{"compound": "La₂Fe₆Co₄Si₉", "space_group": "P4", "method": "ML-r2SCAN, quasi-harmonic to first order", "r²SCAN orientation-averaged coefficient of linear thermal expansion at 300 K [×10⁻⁶ K⁻¹]": 9.7}
{"compound": "Li₈SbNb₇O₂₄", "space_group": "R3", "method": "ML-r2SCAN", "α_V/3 at 300 K [×10⁻⁶ K⁻¹]": 12.0}
{"compound": "GdYO₂Br₂", "space_group": "P4mm", "method": "ML-r2SCAN", "α_V/3 at 300 K [×10⁻⁶ K⁻¹]": 15.7}
{"compound": "CaTi₂AgCN₅", "space_group": "C2/m", "method": "ML-r2SCAN, quasi-harmonic to first order", "r²SCAN orientation-averaged coefficient of linear thermal expansion at 300 K [×10⁻⁶ K⁻¹]": 10.3}
{"compound": "MoRh₃", "space_group": "Pm3̄m", "method": "ML-r2SCAN, quasi-harmonic to first order", "r²SCAN orientation-averaged coefficient of linear thermal expansion at 300 K [×10⁻⁶ K⁻¹]": 8.0}
{"compound": "Cs4Rb5TlSn3At4Pb3", "space_group": "C2/c", "method": "ML-r2SCAN", "α_V/3 at 300 K [×10⁻⁶ K⁻¹]": 28.5}
{"compound": "columbite copper niobate", "method": "ML-r2SCAN", "α_V/3 at 300 K [×10⁻⁶ K⁻¹]": 6.3}
{"compound": "Sr₂BiCrO₆", "space_group": "C2/m", "method": "ML-r2SCAN+U", "α_V/3 at 300 K [×10⁻⁶ K⁻¹]": 8.8}
{"compound": "SrNb₂S₄", "space_group": "Pbcm", "method": "ML-r2SCAN, quasi-harmonic to first order", "r²SCAN orientation-averaged coefficient of linear thermal expansion at 300 K [×10⁻⁶ K⁻¹]": 8.2}
{"compound": "tantala", "space_group": "Imma", "method": "ML-r2SCAN, quasi-harmonic to first order", "r²SCAN orientation-averaged coefficient of linear thermal expansion at 300 K [×10⁻⁶ K⁻¹]": 2.0}
{"compound": "Zn₂Bi₂TeSe₄", "space_group": "R3̄", "method": "ML-r2SCAN", "α_V/3 at 300 K [×10⁻⁶ K⁻¹]": 13.5}
{"compound": "BaMg₂O₃", "space_group": "C2/m", "method": "ML-r2SCAN, quasi-harmonic to first order", "r²SCAN orientation-averaged coefficient of linear thermal expansion at 300 K [×10⁻⁶ K⁻¹]": 13.7}
{"compound": "Ta₂Fe₂₁GeB₆Pb₂", "space_group": "Fm3̄m", "method": "ML-r2SCAN", "α_V/3 at 300 K [×10⁻⁶ K⁻¹]": 11.1}
{"compound": "zinc silicate-I", "method": "ML-r2SCAN, quasi-harmonic to first order", "r²SCAN orientation-averaged coefficient of linear thermal expansion at 300 K [×10⁻⁶ K⁻¹]": 0.5}
{"compound": "Ti₃Cr₃GaGe", "space_group": "Ia3̄", "method": "ML-r2SCAN, quasi-harmonic to first order", "r²SCAN orientation-averaged coefficient of linear thermal expansion at 300 K [×10⁻⁶ K⁻¹]": 11.8}
{"compound": "SrScSi₄", "space_group": "Pbam", "method": "ML-r2SCAN, quasi-harmonic to first order", "r²SCAN orientation-averaged coefficient of linear thermal expansion at 300 K [×10⁻⁶ K⁻¹]": 12.7}
{"compound": "AgBa2AlGe2", "space_group": "Ibam", "method": "ML-r2SCAN+rVV10, quasi-harmonic to first order", "r²SCAN orientation-averaged coefficient of linear thermal expansion at 300 K [×10⁻⁶ K⁻¹]": 15.8}
{"compound": "Zr₇TaN₈", "space_group": "Fm3̄m", "method": "ML-r2SCAN", "α_V/3 at 300 K [×10⁻⁶ K⁻¹]": 7.2}
{"compound": "Sc₈Ni₂Cd", "space_group": "Immm", "method": "ML-r2SCAN, quasi-harmonic to first order", "r²SCAN orientation-averaged coefficient of linear thermal expansion at 300 K [×10⁻⁶ K⁻¹]": 11.3}
{"compound": "Hf₃Nb₃SiNi₃Sn₃", "space_group": "Pnma", "method": "ML-r2SCAN", "α_V/3 at 300 K [×10⁻⁶ K⁻¹]": 8.2}
{"compound": "MgCoGa", "space_group": "Imma", "method": "ML-r2SCAN, quasi-harmonic to first order", "r²SCAN orientation-averaged coefficient of linear thermal expansion at 300 K [×10⁻⁶ K⁻¹]": 14.9}
{"compound": "MgAlB₄", "space_group": "P6/mmm", "method": "ML-r2SCAN", "α_V/3 at 300 K [×10⁻⁶ K⁻¹]": 8.9}
{"compound": "Ca₃Pt₂Zn₂As₄", "space_group": "P3̄m1", "method": "ML-r2SCAN", "α_V/3 at 300 K [×10⁻⁶ K⁻¹]": 13.7}
{"compound": "TiMnC2", "space_group": "P1", "method": "ML-r2SCAN, quasi-harmonic to first order", "r²SCAN orientation-averaged coefficient of linear thermal expansion at 300 K [×10⁻⁶ K⁻¹]": 6.4}
{"compound": "wakefieldite (yttrium orthovanadate)", "method": "ML-r2SCAN", "α_V/3 at 300 K [×10⁻⁶ K⁻¹]": 3.7}
{"compound": "ScRu", "space_group": "P4/mmm", "method": "ML-r2SCAN, quasi-harmonic to first order", "r²SCAN orientation-averaged coefficient of linear thermal expansion at 300 K [×10⁻⁶ K⁻¹]": 8.6}
{"compound": "praseodymium sesquioxide", "space_group": "P3̄m1", "method": "ML-r2SCAN", "α_V/3 at 300 K [×10⁻⁶ K⁻¹]": 10.4}
{"compound": "ScTaB₄", "space_group": "Pbam", "method": "ML-r2SCAN", "α_V/3 at 300 K [×10⁻⁶ K⁻¹]": 5.4}
{"compound": "MnNb2O6", "space_group": "P-31m", "method": "ML-r2SCAN, quasi-harmonic to first order", "r²SCAN orientation-averaged coefficient of linear thermal expansion at 300 K [×10⁻⁶ K⁻¹]": 9.1}
{"compound": "ZrCo₂₀B₁₄Ru₃", "space_group": "Fm3̄m", "method": "ML-r2SCAN", "α_V/3 at 300 K [×10⁻⁶ K⁻¹]": 8.0}
{"compound": "HfRhZn", "space_group": "Cmcm", "method": "ML-r2SCAN", "α_V/3 at 300 K [×10⁻⁶ K⁻¹]": 9.6}
{"compound": "Ta₄N₅", "space_group": "I4/m", "method": "ML-r2SCAN, quasi-harmonic to first order", "r²SCAN orientation-averaged coefficient of linear thermal expansion at 300 K [×10⁻⁶ K⁻¹]": 5.7}